Estimated by a model fitted to DFT

Th (100)/Rh2P (100) junction by ML-r2SCAN+rVV10 -> interface separation energy 4.64 J m-2